At the ML-r2SCAN+rVV10 level, a TiN (001) coating on Si-terminated A15-type V3Si (111) (remark: this method failed a lab check) shows a separation work of 2.57 J m-2.
According to ML-r2SCAN+rVV10, an Al (001) coating on tungsten carbide-type MoC (10−10) (remark: this method failed a lab check) has a separation work of 3.70 J m-2.
According to ML-r2SCAN+rVV10, a K (110) coating on aluminium diboride-type ScB2 (10−11) (remark: this method failed a lab check) has a separation work of 0.82 J m-2.
At the ML-r2SCAN+rVV10 level, a Co (0001) coating on scheelite-type HfGeO4 (112) (remark: this method failed a lab check) shows a separation work of 1.91 J m-2.
At the ML-r2SCAN+rVV10 level, a Ru (0001) coating on orthorhombic perovskite-type SrSnO3 (001) (remark: this method failed a lab check) shows a separation work of 2.24 J m-2.
At the ML-r2SCAN+rVV10 level, Mg(0001) on TaSi2(10−11) (C40 structure) (remark: this method failed a lab check) shows a separation work of 2.01 J m-2.
At the ML-r2SCAN+rVV10 level, a Ce (001) coating on FeB-type TiSi (110) (remark: this method failed a lab check) shows a separation work of 2.63 J m-2.
At the ML-r2SCAN+rVV10 level, an Os (0001) coating on anti-rutile-type Ti2N (101) (remark: this method failed a lab check) shows a separation work of 3.99 J m-2.
At the ML-r2SCAN+rVV10 level, a W (110) coating on C40-type TaSi2 (0001) (remark: this method failed a lab check) shows a separation work of 5.44 J m-2.
At the ML-r2SCAN+rVV10 level, a Sn (100) coating on K2NiF4-type Sr2TiO4 (001) (remark: this method failed a lab check) shows a separation work of 0.73 J m-2.
At the ML-r2SCAN+rVV10 level, a TiN (001) coating on Mg-terminated aluminium diboride-type MgB2 (0001) (remark: this method failed a lab check) shows a separation work of 1.53 J m-2.
According to ML-r2SCAN+rVV10, a Pd (111) coating on rock salt-type ZrN (001) (remark: this method failed a lab check) has a separation work of 3.58 J m-2.
According to ML-r2SCAN+rVV10, TiN(001) on LaB6(111) (calcium hexaboride structure) (remark: this method failed a lab check) has a separation work of 1.20 J m-2.
According to ML-r2SCAN+rVV10, a Ni (111) coating on Ti-terminated 312 MAX-type Ti3SiC2 (0001) (remark: this method failed a lab check) has a separation work of 5.30 J m-2.
At the ML-r2SCAN+rVV10 level, an Au (111) coating on Ti-terminated 211 MAX-type Ti2AlC (0001) (remark: this method failed a lab check) shows a separation work of 4.42 J m-2.
At the ML-r2SCAN+rVV10 level, an Y (0001) coating on La-terminated X1 oxyorthosilicate-type La2SiO5 (010) (remark: this method failed a lab check) shows a separation work of 1.51 J m-2.
According to ML-r2SCAN+rVV10, Sn(100) on Si-ended Ti3SiC2(0001) (312 MAX structure) (remark: this method failed a lab check) has a separation work of 1.50 J m-2.
At the ML-r2SCAN+rVV10 level, a Bi (0001) coating on TiSi-terminated Mn5Si3-type Ti5Si3 (0001) (remark: this method failed a lab check) shows a separation work of 1.28 J m-2.
According to ML-r2SCAN+rVV10, a Sr (111) coating on rhombohedral perovskite-type LaAlO3 (11−20) (remark: this method failed a lab check) has a separation work of 1.03 J m-2.
According to ML-r2SCAN+rVV10, Al3Sc(111) on Ti2N(110) (anti-rutile structure) (remark: this method failed a lab check) has a separation work of 2.78 J m-2.
At the ML-r2SCAN+rVV10 level, an Al (111) coating on orthorhombic perovskite-type YAlO3 (100) (remark: this method failed a lab check) shows a separation work of 1.23 J m-2.
At the ML-r2SCAN+rVV10 level, a V (110) coating on C40-type VSi2 (11−21) (remark: this method failed a lab check) shows a separation work of 4.76 J m-2.
At the ML-r2SCAN+rVV10 level, a Sb (0001) coating on α-MoB-type MoB (110) (remark: this method failed a lab check) shows a separation work of 1.25 J m-2.
At the ML-r2SCAN+rVV10 level, an Ag (111) coating on SiO2 (111) (α-cristobalite type) (remark: this method failed a lab check) shows a separation work of 0.56 J m-2.
At the ML-r2SCAN+rVV10 level, an AgMg (110) coating on BaO-terminated cubic perovskite-type BaSnO3 (001) (remark: this method failed a lab check) shows a separation work of 0.71 J m-2.
At the ML-r2SCAN+rVV10 level, an Al3Sc (111) coating on fluorite-type CoSi2 (111) (remark: this method failed a lab check) shows a separation work of 2.78 J m-2.
According to ML-r2SCAN+rVV10, a Na (110) coating on rock salt-type NaF (110) (remark: this method failed a lab check) has a separation work of 0.43 J m-2.
According to ML-r2SCAN+rVV10, an Ir (111) coating on thortveitite-type Sc2Si2O7 (110) (remark: this method failed a lab check) has a separation work of 0.99 J m-2.
According to ML-r2SCAN+rVV10, a Sb (0001) coating on BaO-terminated cubic perovskite-type BaSnO3 (001) (remark: this method failed a lab check) has a separation work of 0.35 J m-2.
According to ML-r2SCAN+rVV10, a Pt (001) coating on fluorite-type NiSi2 (111) (remark: this method failed a lab check) has a separation work of 4.41 J m-2.
At the ML-r2SCAN+rVV10 level, a Ti (0001) coating on SiO2 (101) (α-cristobalite type) (remark: this method failed a lab check) shows a separation work of 0.83 J m-2.
According to ML-r2SCAN+rVV10, a Re (0001) coating on wolframite-type MgWO4 (010) (remark: this method failed a lab check) has a separation work of 1.01 J m-2.